Machine-learning estimates, not calculations

* 4H-SiC (P63mc), C on Si's site next to Co on C's site: ML-estimated DFT-HSE06 E_bind for EF = Ev + Eg/2 (energy cost of separating the pair) 2.13 eV
* Si, beryllium–nitrogen complex (BeSi–NSi): estimated DFT-HSE06 E_bind for Be_{Si}^2- + N_{Si}^+ -> (Be_{Si}-N_{Si})^- (energy cost of separating the pair) 1.7 eV
* monoclinic ZrO2 (P21/c), Ca on Zr's site next to interstitial O: ML-predicted DFT-HSE06 E_bind for Ca_{Zr}^2- + O_{i}^2- -> (Ca_{Zr}-O_{i})^4- (energy cost of separating the pair) -0.32 eV
* ordered Hf0.5Zr0.5O2 (#7), indium–phosphorus complex (InZr–PO), an ordered alloy: ML-DFT-HSE06 E_bind for In_{Zr}^- + P_{O}^3+ -> (In_{Zr}-P_{O})^2+ (energy cost of separating the pair) 1.15 eV
* α-quartz SiO2 (P3221), As on Si's site next to interstitial Cu: surrogate DFT-HSE06 E_bind for As_{Si}^0 + Cu_{i}^+ -> (As_{Si}-Cu_{i})^+ (energy cost of separating the pair) 0.97 eV
* InGaZnO4 (P2/m), P on Zn's site next to Re on Ga's site, an ordered alloy: ML-predicted DFT-HSE06 E_bind for neutral defects (energy cost of separating the pair) 0.44 eV
* Ga1 N1, fluorine–titanium complex (FN–TiGa): surrogate DFT-HSE06 E_bind for n-type limit, EF = Ec (energy cost of separating the pair) 0.62 eV
* c-BN, aluminum–niobium complex (AlB–NbB): ML-estimated DFT-HSE06 E_bind for Al_{B}^0 + Nb_{B}^+ -> (Al_{B}-Nb_{B})^+ (energy cost of separating the pair) 0.16 eV
* sapphire (Al2O3), magnesium–lithium complex (Mg_{Al}–Li_{i}): ML-estimated DFT-HSE06 E_bind for Mg_{Al}^- + Li_{i}^- -> (Mg_{Al}-Li_{i})^2- (energy cost of separating the pair) -0.08 eV
* diamond (C), cobalt–nitrogen complex (CoC–NC): ML-predicted DFT-HSE06 E_bind for Co_{C}^- + N_{C}^0 -> (Co_{C}-N_{C})^- (energy cost of separating the pair) 2.74 eV
* Cd1 Te1, iodine–rhenium complex (ITe–ReCd): ML-DFT-HSE06 E_bind for neutral defects (energy cost of separating the pair) 0.34 eV
* tetragonal SnO, arsenic–cadmium complex (AsSn–CdSn): estimated DFT-HSE06 E_bind for As_{Sn}^+ + Cd_{Sn}^2- -> (As_{Sn}-Cd_{Sn})^- (energy cost of separating the pair) 0.64 eV
* Al1 N1, germanium–carbon complex (Ge_{Al}–C_{i}): ML-DFT-HSE06 E_bind for Ge_{Al}^+ + C_{i}^- -> (Ge_{Al}-C_{i})^0 (energy cost of separating the pair) 1.03 eV
* In1 P1, chlorine–niobium complex (ClP–NbIn): estimated DFT-HSE06 E_bind for Cl_{P}^0 + Nb_{In}^0 -> (Cl_{P}-Nb_{In})^0 (energy cost of separating the pair) 0.72 eV
* hexagonal GeO2, tellurium–vacancy complex (TeO–VO): estimated DFT-HSE06 E_bind for Te_{O}^0 + V_{O}^2+ -> (Te_{O}-V_{O})^2+ (energy cost of separating the pair) 1.42 eV
* ZnTe (F-43m), Cl on Te's site next to La on Zn's site: ML-predicted DFT-HSE06 E_bind for neutral defects (energy cost of separating the pair) 1.9 eV